Machine-learning estimates, not calculations

{"compound": "P63/mmc BN(0001) on I4/mmm Sr4P2O(110)", "method": "ML-r2SCAN+rVV10", "interfacial work of separation [J/m²]": 0.32}
{"compound": "monoclinic TiS₃ (001) on cubic ZrCoBi (100)", "method": "ML-r2SCAN+rVV10", "interfacial work of separation [J/m²]": 1.36}
{"compound": "hexagonal Ho (10-10) on hexagonal Cr₂AlC (0001)", "method": "ML-r2SCAN+rVV10", "interfacial work of separation [J/m²]": 3.68}
{"compound": "orthorhombic Pd₃S (110) on cubic RhSi (100)", "method": "ML-r2SCAN+rVV10", "interfacial work of separation [J/m²]": 2.94}
{"compound": "cubic Ti₃AlC (100) on tetragonal Bi₂O₂Te (103)", "method": "ML-r2SCAN+rVV10", "remark": "this method failed a lab check: work of separation", "interfacial work of separation [J/m²]": 2.52}
{"compound": "C2/m NbAs2(20-1) on P4/nmm ZrSiS(001)", "method": "ML-r2SCAN+rVV10", "interfacial work of separation [J/m²]": 0.9}
{"compound": "tetragonal NbPd₃ (001) on tetragonal Sn (100)", "method": "ML-r2SCAN+rVV10", "interfacial work of separation [J/m²]": 3.03}
{"compound": "orthorhombic TaB (111) on orthorhombic ZrSi₂ (010)", "method": "ML-r2SCAN+rVV10", "interfacial work of separation [J/m²]": 4.3}
{"compound": "cubic YbPd (111) on trigonal CaMg₂As₂ (0001)", "method": "ML-r2SCAN+rVV10", "remark": "this method failed a lab check: work of separation", "interfacial work of separation [J/m²]": 1.55}
{"compound": "orthorhombic BiTi₈O₇ (010) on rhombohedral Ni₃Se₂ (10-11)", "method": "ML-r2SCAN+rVV10", "interfacial work of separation [J/m²]": 1.05}
{"compound": "monoclinic TaSe₃ (10-1) on tetragonal Sn (110)", "method": "ML-r2SCAN+rVV10", "interfacial work of separation [J/m²]": 0.36}
{"compound": "tetragonal Hf₃Si₂ (100) on monoclinic LaVO₄ (001)", "method": "ML-r2SCAN+rVV10", "remark": "this method failed a lab check: work of separation", "interfacial work of separation [J/m²]": 2.63}